Neural-network predictions for known or invented materials (not first-principles results).

[ML-r²SCAN shifted to the HSE06 gap] K1 Nb1 O6 Te1 [Ima2]: birefringence at long wavelengths = 0.057
[ML-DFT (r2SCAN)] Al3P4Au3S8 [C2/m]: estimated least direct gap slope with log volume = 2.03 eV
[ML-DFT (r2SCAN)] Hf3Ga6CuSi18Ni4 [P-3m1]: Poisson ratio = 0.261
[ML-DFT (r2SCAN)] Ba3TiO5 [Amm2]: density = 5.63 g/cm³
[ML-DFT (r2SCAN)] Ga1 Rh4 Sc2 Zn1 Zr1 [P4/mmm]: resistivity times mean free path = 19.9 ×10⁻¹⁶ Ω m²
[ML-DFT (r2SCAN)] Ag1 Ba2 Mg1 [P4/mmm]: resistivity times mean free path = 17.0 ×10⁻¹⁶ Ω m²
[ML-DFT (r2SCAN)] Ca3 P6 Si4 [P21/m]: r2SCAN gap without the coupling = 0.73 eV
[ML-DFT (r2SCAN)] RaRuF5 [P21/c]: elastic constant (C33) = 77 GPa
[ML-DFT (r2SCAN)] Ag6 Au14 Ba5 Cu7 P21 [Pmmm]: reflectance (550 nm) = 41.6 %
[ML-DFT (r2SCAN)] NbNi3Sn2 [P4/mmm]: reflectance (dip in reflectance) = 43.5 %
[ML-r²SCAN+rVV10] InSbTeSe glass (atomic ratio In:Sb:Te:Se = 10:36:17:37) (remark: a learned potential made the glass): mean coordination = 2.9
[ML-r²SCAN+rVV10] (100) Cd1 Hg2 Te3 surface [Cmc21]: estimated gap at face = 0.16 eV
[ML-DFT (r2SCAN)] YZr3N4 [P63mc]: density = 6.88 g/cm³
[ML-DFT (r2SCAN)] Y5Ga2O2 [Imma]: longitudinal sound speed = 4.96 km/s
[ML-DFT (r2SCAN)] Fe2 N6 Y5 [R-3m]: mean field temperature = 770 K
[ML-DFT (r2SCAN)] Sr2Pd6PbP [R-3m]: rms Fermi velocity = 4.13 ×10⁵ m/s
[ML-r²SCAN+rVV10] N33H33Fe3MoO3P3 [R3]: distance to the next valence band = 0.098 eV
[ML-DFT (r2SCAN)] Al1 S4 Y1 Zn1 [Imma]: estimated least direct gap slope with log volume = 0.94 eV
[ML-r²SCAN+rVV10, against HSE06's band edges] Ba3Al2P4 [C2/c], interstitial H: defect's deepest level, from the nearer band edge = 0.72 eV
[ML-DFT (r2SCAN)] Ir2 Mn1 W1 [Cmcm]: colour CIELAB (L*) = 80.7
[ML-DFT (r2SCAN)] F5 Mg1 Sb1 [Cmcm], temp. 300 K: median free path (heat carriers) = 4.7 nm
[ML-DFT (r2SCAN)] (10-1) Nb2 O20 S3 Sn2 Zn3 surface [P-1]: filled surface states above valence top = 0.272 eV
[ML-r²SCAN+rVV10 and r²SCAN] La4N2Se3 [C2/c]: electron polaron mass = 1.42 m_e
[ML-SCAN] BaLaTa3Ge5 [P4mm]: magnetic moment = 0.000 μB/atom
[ML-r²SCAN shifted to the HSE06 gap] LaSbO3 [R3m]: efficiency of an ideal solar cell 0.5 μm thick by direct absorption = 0.0 %
[ML-r²SCAN+rVV10] cubic LaAlO3 (110)/tetragonal AgAlTe2 (110): interface dipole = -1.13 eV
[ML-DFT (r2SCAN)] Ba2 Ru6 Sr1 [P6/mmm]: mean sound speed = 2.09 km/s
[ML-DFT (r2SCAN)] Al3 Rh22 Te2 V1 [P-3]: largest atomic moment = 0.47 μB
[ML-r²SCAN+rVV10] Co1 Mn5 Se12 [C2/m]: elastic constant (C12) = 29 GPa
[ML-DFT (r2SCAN)] Ba2Pd8SeS3 [P4/mmm]: interband ε2 (3 eV) = 8.9
[ML-r²SCAN with spin–orbit coupling] K2SrS2 [P-3m1]: conduction spin splitting = 0.0 meV
[ML-DFT (r2SCAN)] Ru2 Sr1 [P63/mmc], neutral Ru vacancy, ruthenium-rich environment: unrelaxed formation energy = 0.94 eV